The (10-14) surface of MnSnF6 (R-3) was studied in ML-r2SCAN+U, where its estimated electronic band gap of the surface equals 2.9 eV.
monoclinic CaTaO<sub>2</sub>(AsO<sub>4</sub>) (P2<sub>1</sub>/c) (at 300 K) was studied in ML-DFT (r2SCAN), where its c-axis lattice thermal conductivity equals 2.4 W m⁻¹ K⁻¹.